Estimated by a model fitted to DFT

- Ir(111) coating on MoSi-terminated Mo3Si(001): ML-estimated r2SCAN+rVV10 (remark: this method has passed no lab check, and failed one on pairs that react) work of separation 4.83 J/m²
- D03 LaMg3(111) on a cubic ScPt(110) substrate: ML-estimated r2SCAN+rVV10 work of separation 2.1 J/m²
- tetragonal CuInS2(110) on a cubic MgSe(100) substrate: ML-estimated r2SCAN+rVV10 work of separation 0.65 J/m²
- P21/c MoO2(10-1) on P4/mmm CoPt(100): ML-estimated r2SCAN+rVV10 work of separation 2.1 J/m²
- P-6m2 MoC(11-20) on P4/mbm V3B2(100): ML-estimated r2SCAN+rVV10 work of separation 5.08 J/m²
- Pm-3m YPt3(111) on P213 PtAl(111): ML-estimated r2SCAN+rVV10 work of separation 3.45 J/m²
- SiC(110) (F-43m) on an orthorhombic PdP2O6(010) substrate: ML-estimated r2SCAN+rVV10 work of separation 1.59 J/m²
- orthorhombic ZrGe2(010) on a cubic GaP(111)B substrate: ML-estimated r2SCAN+rVV10 (remark: this method failed a lab check: work of separation) work of separation 1.9 J/m²
- 413 MAX phase AlTi4N3(0001) on a cubic Laves phase ScNi2(111) substrate: ML-estimated r2SCAN+rVV10 work of separation 4.99 J/m²
- P4/nmm LaOF(001) on Fm-3m LiF(100): ML-estimated r2SCAN+rVV10 work of separation 0.55 J/m²
- CsCl-type YbIn(111) on an orthorhombic InGaN2(100) [wurtzite (11-20)] substrate: ML-estimated r2SCAN+rVV10 (remark: this method failed a lab check: work of separation) work of separation 2.14 J/m²
- rhombohedral As(0001) on a trigonal SnSe2(0001) substrate: ML-estimated r2SCAN+rVV10 (remark: this method failed a lab check: work of separation) work of separation 0.39 J/m²
- hexagonal TaSi2(0001) on an antifluorite K2Te(111) substrate: ML-estimated r2SCAN+rVV10 (remark: this method failed a lab check: work of separation) work of separation 0.46 J/m²
- hexagonal ZrB2(10-11) on a tetragonal Zr3GeO8(101) substrate: ML-estimated r2SCAN+rVV10 (remark: this method failed a lab check: work of separation) work of separation 1.86 J/m²
- cubic ZrB12(100) on a hexagonal Tb(0001) substrate: ML-estimated r2SCAN+rVV10 work of separation 4.19 J/m²
- orthorhombic PtGe2(110) on a tetragonal TiAl3(001) substrate: ML-estimated r2SCAN+rVV10 work of separation 2.62 J/m²
- cubic Laves phase NdPt2(111) on a rhombohedral Bi2Se3(0001) substrate: ML-estimated r2SCAN+rVV10 (remark: this method failed a lab check: work of separation) work of separation 1.88 J/m²
- P63/mmc TiSe(10-10) on P-4m2 AlGaAs2(100) [zincblende (110)]: ML-estimated r2SCAN+rVV10 (remark: this method failed a lab check: work of separation) work of separation 0.54 J/m²
- Fm-3m TaN(100) on F-43m GaSb(110): ML-estimated r2SCAN+rVV10 (remark: this method failed a lab check: work of separation) work of separation 1.27 J/m²
- orthorhombic ScGe(111) on a rhombohedral LaCuO3(11-20) substrate: ML-estimated r2SCAN+rVV10 work of separation 3.21 J/m²
- Pm-3m YbIn(100) on P42/n Zr3Si(110): ML-estimated r2SCAN+rVV10 work of separation 3.04 J/m²
- double perovskite Ca3WO6(001) on an orthorhombic Sb2Se3(100) substrate: ML-estimated r2SCAN+rVV10 work of separation 0.59 J/m²
- P63/mmc Tc(0001) on Fm-3m Al(111): ML-estimated r2SCAN+rVV10 work of separation 4.79 J/m²
- face-centered cubic Ni(100) on an orthorhombic IrSi(101) substrate: ML-estimated r2SCAN+rVV10 work of separation 4.15 J/m²
- hexagonal InN(10-10) on an orthorhombic LaYO3(110) substrate: ML-estimated r2SCAN+rVV10 work of separation 1.32 J/m²
- monoclinic CoGe(100) on a fcc Cu(100) substrate: ML-estimated r2SCAN+rVV10 work of separation 3.03 J/m²
- Fe(110) coating on LaGaO3(120): ML-estimated r2SCAN+rVV10 (remark: this method failed a lab check: a work of adhesion's change between two substrates) work of separation 1.65 J/m²
- orthorhombic Ru2Si(001) on a tetragonal Ca3BN3(110) substrate: ML-estimated r2SCAN+rVV10 (remark: this method failed a lab check: work of separation) work of separation 1.88 J/m²
- half-Heusler TaRuSb(110) on an orthorhombic Rb2P3(111) substrate: ML-estimated r2SCAN+rVV10 work of separation 1.63 J/m²
- α-W(100) on a rhombohedral Ti5Al2C3(0001) substrate: ML-estimated r2SCAN+rVV10 work of separation 4.65 J/m²
- tetragonal TiAl3(101) on a tetragonal MgF2(101) substrate: ML-estimated r2SCAN+rVV10 (remark: this method failed a lab check: work of separation) work of separation 0.73 J/m²
- orthorhombic CaSO4(001) on a monoclinic AlNbO4(001) substrate: ML-estimated r2SCAN+rVV10 work of separation 0.46 J/m²